Surrogate-model predictions

Calculations on Mg substituting for Ca directly beside S at a site normally held by F in fluorite CaF2 with ML-estimated HSE06 (remark: shallow levels aren't counted) yield a +3/+1 thermodynamic level below the CBM of 6.94 eV.

Calculations on iron substituting for aluminum next to a Cr_i interstitial in α-Al2O3 [R-3c] with ML-estimated HSE06 (remark: shallow levels aren't counted) yield a depth of the +1/0 level below the CBM of 4.01 eV.

With ML-estimated HSE06, we obtain for the As interstitial as a nearest neighbour of substitutional Sn on the Ga site in zinc-blende GaAs (remark: shallow levels aren't counted) a E_C − ε(+2/+1) of 0.98 eV.